Surrogate-model predictions for real and hypothetical materials (not first-principles results)

Compound	Theory	Remark	Effective work function [eV]
largely disordered Pb3Fe deposited on a-Al2O3	ML-DFT (r2SCAN)	a learned potential made the glass; this method failed a lab check	4.10
largely disordered Pb3Ir deposited on a-HfSiO4, with 2 interfacial O atoms per nm²	ML-DFT (r2SCAN)	a learned potential made the glass; this method failed a lab check	4.60
NiSb deposited on a-Al2O3, with 2 interfacial O atoms per nm²	ML-DFT (r2SCAN)	a learned potential made the glass; this method failed a lab check	5.14
crystalline Nb3TaC4 deposited on a-HfO2, with 2 interfacial O atoms per nm²	ML-DFT (r2SCAN)	a learned potential made the glass; this method failed a lab check	4.87
AgFe deposited on a-HfSiO4	ML-DFT (r2SCAN)	a learned potential made the glass; this method failed a lab check	4.14
Nb3Si deposited on a-Al2O3, with 4.5 interfacial O atoms per nm²	ML-DFT (r2SCAN)	a learned potential made the glass; this method failed a lab check	4.27
GaNi deposited on a-ZrO2, with 7 interfacial O atoms per nm²	ML-DFT (r2SCAN)	a learned potential made the glass; this method failed a lab check	4.72
Mo on amorphous HfSiO4	ML-DFT (r2SCAN)	a learned potential made the glass; this method failed a lab check	4.15
Pb3Sc deposited on a-ZrO2, with 7 interfacial O atoms per nm²	ML-DFT (r2SCAN)	a learned potential made the glass; this method failed a lab check	4.23
crystalline CdTiC2 deposited on a-ZrO2	ML-DFT (r2SCAN)	a learned potential made the glass; this method failed a lab check	3.86
Ir3Y deposited on a-Al2O3	ML-DFT (r2SCAN)	a learned potential made the glass; this method failed a lab check	3.97
crystalline Ta3ZrN4 on amorphous Al2O3	ML-DFT (r2SCAN)	a learned potential made the glass; this method failed a lab check	4.69